Machine-learning estimates, not calculations

Formula & Method & Remark & Result \\
\hline
Fd-3m SrPd2(111) on P63/mmc Ti3Al(0001) & estimated r2SCAN+rVV10 & - & ideal work of separation (W$_{sep}$) 2.56 J/m² \\
Fm-3m Li3Sb(110) on Fm-3m Na2S(110) & estimated r2SCAN+rVV10 & - & ideal work of separation (W$_{sep}$) 1.05 J/m² \\
PdGa(110) (P2$_1$3)/Nb$_2$GaC(10$\bar{1}$0) (P6$_3$/mmc) junction & estimated r2SCAN+rVV10 & - & ideal work of separation (W$_{sep}$) 2.27 J/m² \\
Pa-3 CuS2(110) on Ibam SiS2(010) & estimated r2SCAN+rVV10 & this method failed a lab check: work of separation & ideal work of separation (W$_{sep}$) 0.21 J/m² \\
Hf(0001) (P6$_3$/mmc)/GeO$_2$(110) (P4$_2$/mnm) junction & estimated r2SCAN+rVV10 & this method failed a lab check: work of separation & ideal work of separation (W$_{sep}$) 3.38 J/m² \\
Nb(110) (Im$\bar{3}$m)/La$_2$O$_2$S(0001) (P$\bar{3}$m1) junction & estimated r2SCAN+rVV10 & this method failed a lab check: work of separation & ideal work of separation (W$_{sep}$) 1.62 J/m² \\
P42/mnm IrO2(100) on P63/mmc SrAgP(0001) & estimated r2SCAN+rVV10 & this method failed a lab check: work of separation & ideal work of separation (W$_{sep}$) 1.91 J/m² \\
CaWO$_4$(112) (I4$_1$/a)/Si(111) (Fd$\bar{3}$m) junction & estimated r2SCAN+rVV10 & - & ideal work of separation (W$_{sep}$) 1.19 J/m² \\
CoB(001) (Pnma)/ZrSiSe(001) (P4/nmm) junction & estimated r2SCAN+rVV10 & - & ideal work of separation (W$_{sep}$) 1.25 J/m² \\
InGaSb$_2$(100) (P$\bar{4}$m2) [zincblende (110)]/CsHgF$_3$(100) (Pm$\bar{3}$m) junction & estimated r2SCAN+rVV10 & - & ideal work of separation (W$_{sep}$) 1.1 J/m² \\
Ir(001)/OsB$_2$(110) interface & estimated r2SCAN+rVV10 & this method has passed no lab check, and failed one on pairs that react & separation work 5.05 J/m² \\
Ag(111) (Fm$\bar{3}$m)/CuAu$_3$(111) (Pm$\bar{3}$m) junction & estimated r2SCAN+rVV10 & - & ideal work of separation (W$_{sep}$) 2.47 J/m² \\
Hf(0001) on MgO(001) (rock salt structure) & estimated r2SCAN+rVV10 & this method failed a lab check: a work of adhesion's change between two substrates & separation work 1.18 J/m² \\
LaSe(100) (Fm$\bar{3}$m)/PtGe$_2$(110) (Pnnm) junction & estimated r2SCAN+rVV10 & - & ideal work of separation (W$_{sep}$) 1.65 J/m² \\
PdCu$_3$(110) (Pm$\bar{3}$m)/Bi$_2$GeO$_5$(100) (Cmc2$_1$) junction & estimated r2SCAN+rVV10 & this method failed a lab check: work of separation & ideal work of separation (W$_{sep}$) 1.4 J/m² \\
SnO(001) (P4/nmm)/PdS$_2$(001) (Pbca) junction & estimated r2SCAN+rVV10 & - & ideal work of separation (W$_{sep}$) 0.41 J/m² \\
Y$_2$C(0001) (R$\bar{3}$m)/CoSn$_2$(101) (I4/mcm) junction & estimated r2SCAN+rVV10 & - & ideal work of separation (W$_{sep}$) 2.48 J/m² \\
Ru(0001) on Ti-ended Ti2AlC(0001) (211 MAX structure) & estimated r2SCAN+rVV10 & this method has passed no lab check, and failed one on pairs that react & separation work 5.64 J/m² \\
PtSn$_2$(111) (Fm$\bar{3}$m)/Ga(001) (Cmce) junction & estimated r2SCAN+rVV10 & - & ideal work of separation (W$_{sep}$) 1.25 J/m² \\
P4/mmm FePd(101) on Fm-3m Cu(110) & estimated r2SCAN+rVV10 & - & ideal work of separation (W$_{sep}$) 3.14 J/m² \\
Pm-3m Cu3Au(110) on Fm-3m Co(111) & estimated r2SCAN+rVV10 & - & ideal work of separation (W$_{sep}$) 2.99 J/m² \\
ZrMo$_2$(100) (Fd$\bar{3}$m)/PaAs(100) (Fm$\bar{3}$m) junction & estimated r2SCAN+rVV10 & - & ideal work of separation (W$_{sep}$) 3.06 J/m² \\
ScAlN$_2$(110) (Pmc2$_1$) [wurtzite (10-10)]/AlF$_3$(10$\bar{1}$4) (R$\bar{3}$c) junction & estimated r2SCAN+rVV10 & - & ideal work of separation (W$_{sep}$) 2.43 J/m² \\
Ta$_2$N(11$\bar{2}$$\bar{1}$) (P$\bar{3}$1m)/Na(100) (Im$\bar{3}$m) junction & estimated r2SCAN+rVV10 & - & ideal work of separation (W$_{sep}$) 1.11 J/m² \\